Properties predicted by machine learning for real and hypothetical materials (not calculations)

With ML-r2SCAN+rVV10, we obtain for C10H10F2N6O2Zn in P21/m a hole effective mass mp* of 5.8 m_0. With ML-HSE06 + spin-orbit coupling, we obtain for Ge/Si0.46875Ge0.4375Sn0.09375 on Si0.25Ge0.75(001) (remark: this method failed a lab check) an Ev(Ge) - Ev(Si0.46875Ge0.4375Sn0.09375) of 0.27 eV. With ML-r2SCAN+rVV10 with HSE06 band edges, we obtain for a rhodium(111) coating on gallium oxide (01−12) (corundum structure) an Ec − EF at the interface of 1.68 eV. With ML-r2SCAN, we obtain for a (100)-oriented surface of TlAuSe in Pbca an ionisation energy of 4.33 eV. Calculations on La4NCu3 in Pmm2 with ML-r2SCAN+rVV10 yield a formation energy of -0.46 eV per atom. With ML-r2SCAN, we obtain for a dilute Al dopant in Rh in Fm-3m an enthalpy of solution from the pure element of -2.01 eV. With ML-r2SCAN, we obtain for amorphous B63Nb28La9 (remark: a learned potential made the glass; the modulus is about 15% above a fully relaxed glass's) a Young's modulus of elasticity of 194 GPa. With an ML model of the study of a defect (r2SCAN, against HSE06's band edges, with one trapped carrier's self-interaction removed), we obtain for O on Se's site in CdBe2Se3 in Fdd2 (remark: further charges may be stable) a ΔEf of the defect at midgap under optimal growth conditions for its formation of 2.02 eV.